Approximate values from a learned model for known or invented materials

V2In9B2W27C24 (space group P-6m2, hexagonal)
functional: ML-r²SCAN
enthalpy of formation: -0.07 eV atom⁻¹

ThZrSc5Al5N12 (space group R3m, rhombohedral)
functional: ML-r²SCANh
enthalpy of formation: -1.79 eV atom⁻¹

Ra3Y2Te6 (space group R-3c, rhombohedral)
functional: ML-HSE
enthalpy of formation: -1.80 eV atom⁻¹

Sr2Zn15In2 (space group R-3m, rhombohedral)
functional: ML-r²SCAN
enthalpy of formation: -0.18 eV atom⁻¹

CePu2N4 (space group Fd-3m)
functional: ML-r²SCAN
enthalpy of formation: -1.48 eV atom⁻¹

Hf2MgFe2B16Mo4 (space group P6/mmm, hexagonal)
functional: ML-r²SCAN
enthalpy of formation: -0.48 eV atom⁻¹

AgGaO2 (space group I-42d)
functional: ML-r²SCAN
enthalpy of formation: -1.32 eV atom⁻¹

Hf12InBi6As3N4 (space group P4/mmm)
functional: ML-r²SCAN
enthalpy of formation: -0.94 eV atom⁻¹

Sr4Bi8B3Au (space group P1, triclinic)
functional: ML-GGA-PBEsol
enthalpy of formation: -0.36 eV atom⁻¹

Tl2Mo2O5 (space group C2/m, monoclinic)
functional: ML-r²SCAN
enthalpy of formation: -1.62 eV atom⁻¹

Tl2InBr3 (space group R-3c, rhombohedral)
functional: ML-r²SCAN+rVV10
enthalpy of formation: -0.83 eV atom⁻¹

Ti3MnCrTe10 (space group R-3)
functional: ML-r²SCAN+rVV10
enthalpy of formation: -0.63 eV atom⁻¹